Within ML-r²SCAN, Ti₈Mn₂CaO₁₉ [P1] is found to have a hole effective mass mh* of 25.6 m0.
Within ML-r²SCAN, CdSr₂TeO₆ [C2/m] is found to have a hole effective mass mh* of 1.68 m0.
Within ML-r²SCAN, Ta₈Rb₂O₂₁ [C2/m] is found to have a hole effective mass mh* of 6.7 m0.
Sr₂CuO₅C [I4̄2m] was studied in ML-r²SCAN, where its hole effective mass mh* equals 0.70 m0.
Within ML-r2SCAN+rVV10, Cs2Ni2NpS6 [C2/m] is found to have a hole effective mass mh* of 5.5 m0.
Within ML-r2SCAN+U, Bi₃Co₃Sb₂O₁₆ [P1] is found to have a hole effective mass mh* of 6.4 m0.
Within ML-r²SCAN, Sr2YSbO6 [P-1] is found to have a hole effective mass mh* of 4.3 m0.
Within ML-r2SCAN+U, PdRb₃F₇ [P6₃/mmc] is found to have a hole effective mass mh* of 14.7 m0.
Within ML-r²SCAN, CuN₂O₆ [Pmn2₁] is found to have a hole effective mass mh* of 6.3 m0.
Au₂Hg₅In₂CaS₁₂ [P4̄] was studied in ML-r²SCAN, where its hole effective mass mh* equals 1.67 m0.
CaSnO3 [I4/mcm] was studied in ML-r²SCAN, where its hole effective mass mh* equals 2.16 m0.
Within ML-r²SCAN, U₄TiCs₄O₁₆ [P2/c] is found to have a hole effective mass mh* of 3.9 m0.